## MgZnS2 [I4_1/amd]
ML-GW (G0W0 from r2SCAN) results
predicted band-gap energy: 2.7 eV

## Cs6Rb2HfTl2SnO9 [P-1]
ML-r2SCAN and HSE06 results
clamped-ion dielectric permittivity ε(∞): 3.2